Estimated by a model fitted to DFT

- hexagonal Ti3Al(20-21)/cubic Nb(110) interface: ML-r²SCAN+rVV10 work of separation W_sep 4 J/m^2
- P63/mmc Hf(10-10) on P63/m Nb3S4(10-10): ML-r²SCAN+rVV10 work of separation W_sep 2.48 J/m^2
- cubic HoHg(100)/orthorhombic V6Si5(010) interface: ML-r²SCAN+rVV10 work of separation W_sep 3.36 J/m^2
- cubic Mo(100)/orthorhombic W2C(111) interface: ML-r²SCAN+rVV10 work of separation W_sep 5.3 J/m^2
- CoAl(110) on WSi2(101) (molybdenum disilicide structure): ML-r²SCAN+rVV10 (remark: this method has passed no lab check, and failed one on pairs that react) work of separation W_sep 4.18 J/m^2
- hexagonal Cd(0001)/hexagonal Lu(0001) interface: ML-r²SCAN+rVV10 work of separation W_sep 2.17 J/m^2
- hexagonal TaB2(10-12)/SiC(110) [F-43m] interface: ML-r²SCAN+rVV10 (remark: this method failed a lab check: work of separation) work of separation W_sep 3.5 J/m^2
- cubic ZnGa2O4(111)/hexagonal Al5C3N(0001) interface: ML-r²SCAN+rVV10 work of separation W_sep 2.05 J/m^2
- rhombohedral Ti5Al2C3(0001)/tetragonal MoSi2(110) interface: ML-r²SCAN+rVV10 work of separation W_sep 4.66 J/m^2
- Ga(010) on NaCl(110) (rock salt structure): ML-r²SCAN+rVV10 (remark: this method failed a lab check: a work of adhesion's change between two substrates) work of separation W_sep 0.33 J/m^2
- Fddd TiSi2(010) on R-3m Bi2Te2Se(0001): ML-r²SCAN+rVV10 (remark: this method failed a lab check: work of separation) work of separation W_sep 0.69 J/m^2
- orthorhombic LaYO3(001)/tetragonal CuGaSe2(101) interface: ML-r²SCAN+rVV10 work of separation W_sep 1.31 J/m^2